compound; symmetry; theory; lowest plasma frequency [eV]
Ni6Au2Bi; C2/m; ML-DFT-r2SCAN; 3.2
HoIr2Si2; P4/nmm; ML-DFT-r2SCAN; 2.4